Surrogate-model predictions

Calculations on a defect pair of Zn on the Al site and Cl on the O site in rhombohedral perovskite LaAlO3 with ML-estimated HSE06 hybrid DFT yield an E_b ((Cl_O-Zn_Al) (q = +2) from Cl_O (q = +1) + Zn_Al (q = +1), energy cost of separating the pair) of 0.47 eV. Calculations on a defect pair of interstitial Li and an O-on-Hf antisite defect in baddeleyite-type HfO2 with estimated HSE06 hybrid DFT yield an E_b ((O_Hf-Li_i) (q = -3) from O_Hf (q = -4) + Li_i (q = +1), energy cost of separating the pair) of 2.62 eV. With ML-estimated HSE06 hybrid DFT, we obtain for a defect pair of Ta on the Al site and Sn on the Al site in corundum (Al2O3) an E_b ((Sn_Al-Ta_Al) (q = +2) from Sn_Al (q = +1) + Ta_Al (q = +1), energy cost of separating the pair) of -0.3 eV. Calculations on Ag on Si's site next to Ti on Si's site in 4H-SiC in P63mc with surrogate HSE06 hybrid DFT yield an E_b (E_F at midgap, energy cost of separating the pair) of 0.29 eV. With ML-predicted HSE06 hybrid DFT, we obtain for a defect pair of Si on the Al site and Br on the As site in cubic AlAs an E_b ((Br_As-Si_Al) (q = +3) from Br_As (q = +2) + Si_Al (q = +1), energy cost of separating the pair) of -0.95 eV. Calculations on a defect pair of Sr on the B site and Ag on the B site in h-BN in No. 194 with estimated HSE06 hybrid DFT yield an E_b (E_F at the VBM, energy cost of separating the pair) of 1.66 eV. Calculations on a defect pair of an O self-interstitial and Ag on the Ga site in InGaZnO4 in No. 10 (ordered arrangement of the alloy atoms) with ML-predicted HSE06 hybrid DFT yield an E_b ((Ag_Ga-O_i) (q = +2) from Ag_Ga (q = +1) + O_i (q = +1), energy cost of separating the pair) of 0.27 eV. With ML-HSE06 hybrid DFT, we obtain for a defect pair of Mo on the Ga site and La on the Ga site in beta-Ga2O3 an E_b (E_F at the CBM, energy cost of separating the pair) of 0.09 eV. Calculations on a defect pair of Sn on the Al site and In on the Al site in wurtzite AlN with surrogate HSE06 hybrid DFT yield an E_b ((In_Al-Sn_Al) (q = -1) from In_Al (q = 0) + Sn_Al (q = -1), energy cost of separating the pair) of 0.12 eV. Calculations on a defect pair of Y on the Si site and Ca on the Si site in ZrSiO4 in No. 141 with surrogate HSE06 hybrid DFT yield an E_b ((Ca_Si-Y_Si) (q = 0) from Ca_Si (q = 0) + Y_Si (q = 0), energy cost of separating the pair) of 0.89 eV. With ML-estimated HSE06 hybrid DFT, we obtain for a defect pair of K on the Sc site and Ga on the O site in cubic Sc2O3 in No. 206 an E_b ((Ga_O-K_Sc) (q = -3) from Ga_O (q = -1) + K_Sc (q = -2), energy cost of separating the pair) of -0.05 eV. With estimated HSE06 hybrid DFT, we obtain for a defect pair of Sc on the La site and C on the O site in A-type La2O3 an E_b ((C_O-Sc_La) (q = 0) from C_O (q = 0) + Sc_La (q = 0), energy cost of separating the pair) of 0.71 eV. With ML-predicted HSE06 hybrid DFT, we obtain for a defect pair of F on the N site and Cl on the N site in alpha-GaN an E_b (E_F at the CBM, energy cost of separating the pair) of 0.82 eV. Calculations on a defect pair of Sb on the Ti site and In on the Ti site in rutile (TiO2) with ML-predicted HSE06 hybrid DFT yield an E_b (Fermi level at the host's own trapped hole's level, energy cost of separating the pair) of -0.02 eV. With ML-predicted HSE06 hybrid DFT, we obtain for a defect pair of Ca on the In site and Be on the In site in bixbyite In2O3 in No. 206 an E_b ((Be_In-Ca_In) (q = -1) from Be_In (q = 0) + Ca_In (q = -1), energy cost of separating the pair) of 0.44 eV. With estimated HSE06 hybrid DFT, we obtain for a vacancy of Sb next to interstitial K in zinc-blende GaSb in F-43m an E_b ((v_Sb-K_i) (q = +2) from v_Sb (q = +1) + K_i (q = +1), energy cost of separating the pair) of 0.43 eV. Calculations on a defect pair of interstitial Co and a substitutional N dopant in diamond cubic Si with estimated HSE06 hybrid DFT yield an E_b ((N_Si-Co_i) (q = 0) from N_Si (q = -1) + Co_i (q = +1), energy cost of separating the pair) of 1.57 eV. Calculations on a defect pair of interstitial H and interstitial Cu in MgO in No. 225 with estimated HSE06 hybrid DFT yield an E_b ((Cu_i-H_i) (q = +2) from Cu_i (q = +1) + H_i (q = +1), energy cost of separating the pair) of -0.03 eV. With ML-estimated HSE06 hybrid DFT, we obtain for a defect pair of I on the O site and Be on the Si site in quartz (SiO2) in No. 154 an E_b ((Be_Si-I_O) (q = +1) from Be_Si (q = 0) + I_O (q = +1), energy cost of separating the pair) of 4.58 eV. Calculations on a defect pair of interstitial Li and P on the O site in monoclinic ZrO2 with surrogate HSE06 hybrid DFT yield an E_b ((P_O-Li_i) (q = -2) from P_O (q = -1) + Li_i (q = -1), energy cost of separating the pair) of 0.25 eV. Calculations on a vacancy of O next to interstitial C in HfSiO4 in I41/amd with ML-predicted HSE06 hybrid DFT yield an E_b (neutral pair from neutral constituents, energy cost of separating the pair) of 2.74 eV. With estimated HSE06 hybrid DFT, we obtain for a defect pair of W on the Ga site and N on the P site in cubic GaP an E_b (E_F at the CBM, energy cost of separating the pair) of 0.57 eV. Calculations on a defect pair of Ti on the Hf site and Ge on the Hf site in HfZrO4 in No. 7 (ordered arrangement of the alloy atoms) with ML-HSE06 hybrid DFT yield an E_b (E_F at the CBM, energy cost of separating the pair) of -0.32 eV. With ML-HSE06 hybrid DFT, we obtain for a defect pair of interstitial Cr and In on the W site in tungstenite (WS2) in No. 194 an E_b ((In_W-Cr_i) (q = -1) from In_W (q = -2) + Cr_i (q = +1), energy cost of separating the pair) of 1.29 eV.